Note: every value here is a machine-learned estimate of the named method's result; none was calculated or measured. Some random noise has been added.

As for the RuAl(110)/Al2O3(100) (β-gallia structure) junction incorporating F at 0.62 monolayer coverage (remark: this method failed a lab check: a work of adhesion's change between two substrates), the relaxed work of adhesion with ML-predicted r2SCAN+rVV10 comes out at about 0.41 J/m2.
ML-predicted HSE06 binding energy (cost of moving the two defects far apart, all species neutral) for the In_Ge substitutional defect paired with a single Ta interstitial at nearest-neighbour distance in Ge: 1.59 eV.
Using ML-predicted HSE06, we find that the pairwise binding energy for the nearest-neighbour configuration of Ba on the Ga sublattice and Sb on the As sublattice in GaAs (F-43m) (remark: all defects neutral) is 0.42 eV.
The value we adopt for the ML-predicted HSE06 binding energy of the added interstitial of a single Zn interstitial added to a vacancy with three Ge on neighbouring lattice sites in silicon (remark: all defects neutral) is 5.0 eV.
Here the binding energy of the added interstitial for Fe at an interstitial site trapped by a dopant-vacancy complex of composition S4V in germanium (remark: all defects neutral) is given by ML-predicted HSE06 as 1.8 eV.
Applied to V-ended SrVO3(001) (cubic perovskite structure) coated with Sn(100), with Cl at 0.75 monolayer coverage at the boundary (remark: not checked against measurements), ML-predicted r2SCAN gives the impurity-modified work of separation as 0.22 J/m².
In ML-predicted HSE06, the pairing energy (isolated neutral defects minus neutral pair, positive if bound) associated with an extra Pd atom between lattice sites and the Cu_i defect in adjacent positions in the cuprite Cu2O lattice is about 1.6 eV.
The entry for a complex of Br on the O sublattice and the Y-on-Ga substitution at nearest-neighbour separation in InGaZnO4 (P2/m) records the ML-predicted HSE06 pair binding energy (neutral charge states, negative if unbound) as 0.1 eV.
ML-predicted r2SCAN | the La/SiGe(001) heterointerface hosting W at an interstitial site (remark: an idealized interface) | segregation energy per dopant atom | -2.44 eV
